## lanthanum vanadium oxide LaVO [I4/mmm]
ML-DFT-r2SCAN results
width of hyperbolic range: 0.003 eV

## LaYAgAl [Cmmm]
ML-DFT-r2SCAN results
width of hyperbolic range: 0.000 eV

## nickel gallium oxide Ni₉Ga₂O [P4/mmm]
ML-DFT-r2SCAN results
width of hyperbolic range: 0.000 eV

## SmCo2Ca [Pmma]
ML-DFT-r2SCAN results
width of hyperbolic range: 0.000 eV

## Hf5Mg4Pa2Pd5 [P1]
ML-DFT-r2SCAN results
width of hyperbolic range: 0.000 eV

## Nb11Ga4 [P2/m]
ML-DFT-r2SCAN results
width of hyperbolic range: 0.000 eV

## Dy-Cd-Co-Rh compound Dy₁₂Cd₃Co₂Rh [P4/mmm]
ML-DFT-r2SCAN results
width of hyperbolic range: 0.000 eV

## strontium ruthenium magnesium arsenide SrRu₂Mg₂As [P4/mmm]
ML-DFT-r2SCAN results
width of hyperbolic range: 0.000 eV

## Sc-Ca-Al compound ScCaAl₄ [Imm2]
ML-DFT-r2SCAN results
width of hyperbolic range: 0.000 eV

## Ca₂BaSiN [P4/mmm]
ML-DFT-r2SCAN results
width of hyperbolic range: 0.001 eV

## yttrium rhodium antimonide YRhSb₂ [P4/nmm]
ML-r²SCAN+rVV10 results
width of hyperbolic range: 0.000 eV

## Ca-Sr-Ga compound Ca₃SrGa₄ [I-42m]
ML-DFT-r2SCAN results
width of hyperbolic range: 0.000 eV